Neural-network predictions for known or invented materials

[ML-HSE06] RaSb2O6 in Fddd, orthorhombic: estimated band-gap energy = 4.1 eV
[ML-DD-RSH-CAM] Cd2PtSnO6 in P2_1/c, monoclinic, O vacancy defect (remark: further charges may be stable): transition level ε(0/-1) measured from the VBM = 2.9 eV